Output of a DFT surrogate for possibly hypothetical materials (not simulated directly).

Ca₅Au₂O₈ (I4/mmm, no. 139) by ML-r²SCAN -> valence-band hole effective mass within the ab plane 1.51 mₑ
interface of AlSb with In₀.₉₃₇₅Ga₀.₀₆₂₅As₀.₄₃₇₅P₀.₅₆₂₅, coherently strained to (110)-oriented AlSb by ML-HSE06 + SOC -> estimated bandgap of AlSb 1.55 eV